Neural-network predictions for real and hypothetical materials (not simulated directly):

| Formula | Method | Remark | Result |
|---|---|---|---|
| interface of Mg0.6875Hg0.3125S with Cd0.5625Zn0.4375S, strained to AlAs (110) | ML-HSE06 + SOC | this method failed a lab check | conduction-band offset (Zn0.4375Cd0.5625S minus Hg0.3125Mg0.6875S) 0.01 eV |
| interface of CdSe with Al0.625Ga0.375As0.875Sb0.125, strained to GaAs (001) | ML-HSE06 + SOC | this method failed a lab check | conduction-band offset (Al0.625Ga0.375As0.875Sb0.125 minus CdSe) 1.05 eV |
| interface of GaP with Al0.875Ga0.125As0.4375P0.5625, strained to GaAs (001) | ML-HSE06 + SOC | this method failed a lab check | conduction-band offset (Al0.875Ga0.125As0.4375P0.5625 minus GaP) -0.12 eV |
| interface of Al0.25In0.75As with In0.5625Al0.25Ga0.1875As, strained to In0.625Al0.375As (001) | ML-HSE06 + SOC | this method failed a lab check | conduction-band offset (In0.5625Al0.25Ga0.1875As minus In0.75Al0.25As) 0.03 eV |
| interface of Ge0.1875Si0.8125 with In0.375Al0.625As0.9375P0.0625, strained to GaP (001) | ML-HSE06 + SOC | this method failed a lab check | conduction-band offset (In0.375Al0.625As0.9375P0.0625 minus Si0.8125Ge0.1875) 0.06 eV |
| interface of Ga0.125Al0.875N with Al0.75In0.25N, strained to GaN (0001) | ML-HSE06 + SOC | this method failed a lab check | conduction-band offset (In0.25Al0.75N minus Al0.875Ga0.125N) -1.08 eV |
| interface of GaAs0.625P0.125Sb0.25 with Al0.4375In0.5625P, strained to GaSb (001) | ML-HSE06 + SOC | this method failed a lab check | conduction-band offset (In0.5625Al0.4375P minus GaAs0.625P0.125Sb0.25) 0.49 eV |
| Al0.5Ga0.5Sb/In0.5625Al0.4375As on In0.2325Ga0.7675As(001) | ML-HSE06 + SOC | this method failed a lab check | conduction-band offset (In0.5625Al0.4375As minus Al0.5Ga0.5Sb) -0.26 eV |